Estimates, from a fitted model

ML-estimated energy gap [electronvolts]:
I4/mcm RbInTe2: 1.84
Li2CdC (lithium cadmium carbide): 1.32
Er0.1Fe0.9Cl3 (erbium iron chloride): 2.30
Mg0.1Cd0.9Te (magnesium cadmium telluride): 1.71
As0.4In0.5Ga0.6P0.5: 1.41
Ca1.38Sr1.62Sb2 (calcium strontium antimonide): 1.52
ErKTe3Zn: 1.75
P-62c Al2Ag2Bi2Se1.8S1.2Cl8: 2.04
LaNi6S8 (lanthanum nickel sulfide): 0.45
NbAsO5: 3.82
Na4MgSn2Se6: 1.98
Sc2HoIO4: 4.06
Bi0.3Sb1.7Se2.73S0.27: 1.03
CsPbI1.27Br1.73: 2.20
Rb2ZnSe2 (rubidium zinc selenide) (Ibam): 3.37
B0.98C0.02PS4: 3.19